Estimates, from a fitted model

Table. ML-estimated melting point [K].
Mn4As3 | 1230
ZnEuO2 | 1823
Sm26Al9Ru8 | 1105
K3CdSnBr9 | 683
Cd(AsF6)2 | 443
K3GdI6 | 859
Y0.4Eu1.6C3.025 | 1759
Zn1.54Mn1.46O4 | 1632
GeZn2 | 789
RhRu2 | 2249
Ir0.91Se1.75Te0.25 (Pa-3, #205) | 1489
N5Si3 | 1819
DyCr | 1359
Rb9La3Tl2Cl20 | 876
Tl3As | 608
MoSe0.06O2.94 | 1008
MgSb | 999
FeI3 (iron(III) iodide) | 619
Na1.4Ag0.6S | 1014
SrLiHF2 | 1150
CaCs3Br6 | 969
LiBr0.94Cl0.06 | 804
Dy26Ni8In9 | 1229
Co2CO4 | 1396
Cs2SeBr6 (Fm-3m) | 903
Hf0.15Ti2.85N1.29 | 2335
K3Gd2I9 (P6_3/mmc, #194) | 842
ZrAu2 | 1910
NaTa10 | 2463
Cs3PrBr6 | 1035
Eu(MnSn)2 | 1285
Ag3SnAs3S8 | 771